In0.3125Al0.25Ga0.4375P/GaAs0.375P0.25Sb0.375 on GaSb(001) by ML-HSE06+SOC (remark: this method failed a lab check) → hole barrier from the first layer into the second -0.54 eV
interface of ZnTe with Al₀.₁₈₇₅Ga₀.₈₁₂₅As₀.₀₆₂₅Sb₀.₉₃₇₅ on ZnTe(001) by ML-HSE06+SOC (remark: this method failed a lab check) → hole barrier from the first layer into the second -0.64 eV
interface of InₓAl₁₋ₓSb (x = 0.25) with InₓAl₁₋ₓSb (x = 0.0625) on GaSb(001) by ML-HSE06+SOC (remark: this method failed a lab check) → hole barrier from the first layer into the second 0.14 eV
interface of GaAs with In₀.₁₈₇₅Al₀.₀₆₂₅Ga₀.₇₅As on InP(110) by ML-HSE06+SOC (remark: this method failed a lab check) → hole barrier from the first layer into the second 0.08 eV
interface of AlₓGa₁₋ₓAs (x = 0.75) with In₀.₀₆₂₅Al₀.₄₃₇₅Ga₀.₅As on GaAs(001) by ML-HSE06+SOC (remark: this method failed a lab check) → hole barrier from the first layer into the second -0.21 eV
interface of Ge₁₋ₓSnₓ (x = 0.125) with GaAs₁₋ₓPₓ (x = 0.1875) on In₀.₇₅Al₀.₂₅As(001) by ML-HSE06+SOC (remark: this method failed a lab check) → hole barrier from the first layer into the second 0.46 eV
interface of ZnO with AlₓGa₁₋ₓN (x = 0.4375) on InN(0001) by ML-HSE06+SOC (remark: this method failed a lab check) → hole barrier from the first layer into the second 0.12 eV
interface of GaAs₁₋ₓSbₓ (x = 0.1875) with In₀.₅₆₂₅Ga₀.₄₃₇₅As₀.₈₁₂₅Sb₀.₁₈₇₅ on InP(001) by ML-HSE06+SOC (remark: this method failed a lab check) → hole barrier from the first layer into the second 0.01 eV
AlP/Al0.4375Ga0.5625As0.75Sb0.25 on Al0.8125Ga0.1875P(110) by ML-HSE06+SOC (remark: this method failed a lab check) → hole barrier from the first layer into the second -1.57 eV
Al0.25Ga0.75As/In0.25Ga0.75As0.4375P0.5625 on Ge(110) by ML-HSE06+SOC (remark: this method failed a lab check) → hole barrier from the first layer into the second 0.09 eV
interface of Zn₀.₅Mg₀.₅S₀.₀₆₂₅Se₀.₉₃₇₅ with CdₓMg₁₋ₓS (x = 0.3125) on Zn₀.₆₂₅Cd₀.₃₇₅Se(001) by ML-HSE06+SOC (remark: this method failed a lab check) → hole barrier from the first layer into the second 0.70 eV
interface of InₓGa₁₋ₓP (x = 0.5) with In₀.₄₃₇₅Al₀.₁₂₅Ga₀.₄₃₇₅P on GaAs(001) by ML-HSE06+SOC (remark: this method failed a lab check) → hole barrier from the first layer into the second 0.06 eV
interface of In₀.₆₈₇₅Ga₀.₃₁₂₅As₀.₅₆₂₅Sb₀.₄₃₇₅ with GaAs on GaAs(001) by ML-HSE06+SOC (remark: this method failed a lab check) → hole barrier from the first layer into the second 0.84 eV
interface of CdSe with InAs on ZnTe(110) by ML-HSE06+SOC (remark: this method failed a lab check) → hole barrier from the first layer into the second -0.82 eV
interface of MgₓZn₁₋ₓO (x = 0.1875) with AlN on GaN(0001) by ML-HSE06+SOC (remark: this method failed a lab check) → hole barrier from the first layer into the second 0.47 eV
GaSb/In0.1875Al0.625Ga0.1875As0.1875Sb0.8125 on InAs(001) by ML-HSE06+SOC (remark: this method failed a lab check) → hole barrier from the first layer into the second 0.35 eV
interface of Si₁₋ₓGeₓ (x = 0.875) with In₀.₀₆₂₅Ga₀.₉₃₇₅As₀.₈₇₅P₀.₁₂₅ on In₀.₄₃₇₅Al₀.₅₆₂₅As₀.₇₅P₀.₂₅(110) by ML-HSE06+SOC (remark: this method failed a lab check) → hole barrier from the first layer into the second 0.54 eV
interface of InₓGa₁₋ₓP (x = 0.5) with InₓAl₁₋ₓAs (x = 0.4375) on InP(110) by ML-HSE06+SOC (remark: this method failed a lab check) → hole barrier from the first layer into the second -0.01 eV
interface of AlₓGa₁₋ₓP (x = 0.25) with InₓAl₁₋ₓP (x = 0.125) on GaP(001) by ML-HSE06+SOC (remark: this method failed a lab check) → hole barrier from the first layer into the second 0.28 eV
interface of In₀.₅Ga₀.₅As₀.₃₁₂₅P₀.₆₈₇₅ with GaAs₁₋ₓSbₓ (x = 0.375) on GaAs(001) by ML-HSE06+SOC (remark: this method failed a lab check) → hole barrier from the first layer into the second -0.77 eV
interface of In₀.₈₇₅Al₀.₁₂₅As₀.₅₆₂₅P₀.₄₃₇₅ with InₓAl₁₋ₓAs (x = 0.75) on InP(001) by ML-HSE06+SOC (remark: this method failed a lab check) → hole barrier from the first layer into the second -0.14 eV
In0.375Al0.625As/In0.3125Ga0.6875As0.0625P0.9375 on GaP(001) by ML-HSE06+SOC (remark: this method failed a lab check) → hole barrier from the first layer into the second 0.31 eV
In0.75Ga0.25As/Al0.5Ga0.5P on GaAs(001) by ML-HSE06+SOC (remark: this method failed a lab check) → hole barrier from the first layer into the second 0.84 eV
interface of GaAs₁₋ₓPₓ (x = 0.1875) with Si₁₋ₓGeₓ (x = 0.65625) on AlAs₀.₇₅P₀.₂₅(001) by ML-HSE06+SOC (remark: this method failed a lab check) → hole barrier from the first layer into the second -0.36 eV
interface of AlₓGa₁₋ₓN (x = 0.4375) with In₀.₁₂₅Al₀.₇₅Ga₀.₁₂₅N on GaN(101̄0) by ML-HSE06+SOC (remark: this method failed a lab check) → hole barrier from the first layer into the second 0.09 eV
interface of AlₓGa₁₋ₓAs (x = 0.9375) with In₀.₆₈₇₅Ga₀.₃₁₂₅As₀.₅P₀.₅ on In₀.₆₂₅Al₀.₃₇₅As(001) by ML-HSE06+SOC (remark: this method failed a lab check) → hole barrier from the first layer into the second -0.16 eV
interface of In₀.₁₂₅Ga₀.₈₇₅As₀.₈₁₂₅Sb₀.₁₈₇₅ with AlₓGa₁₋ₓAs (x = 0.625) on InP(001) by ML-HSE06+SOC (remark: this method failed a lab check) → hole barrier from the first layer into the second 0.42 eV
interface of AlₓGa₁₋ₓAs (x = 0.5625) with GaAs on AlAs(001) by ML-HSE06+SOC (remark: this method failed a lab check) → hole barrier from the first layer into the second -0.34 eV
interface of ZnS₁₋ₓTeₓ (x = 0.3125) with Ge₁₋ₓSnₓ (x = 0.125) on GaAs(001) by ML-HSE06+SOC (remark: this method failed a lab check) → hole barrier from the first layer into the second -1.36 eV
In0.3125Ga0.6875As/GaAs on In0.625Ga0.375P(001) by ML-HSE06+SOC (remark: this method failed a lab check) → hole barrier from the first layer into the second 0.04 eV
interface of Ge with Si₁₋ₓGeₓ (x = 0.4375) on Si₀.₂₅Ge₀.₇₅(001) by ML-HSE06+SOC (remark: this method failed a lab check) → hole barrier from the first layer into the second 0.45 eV
Si0.78125Ge0.21875/Si0.6875Ge0.3125 on Si(110) by ML-HSE06+SOC (remark: this method failed a lab check) → hole barrier from the first layer into the second -0.10 eV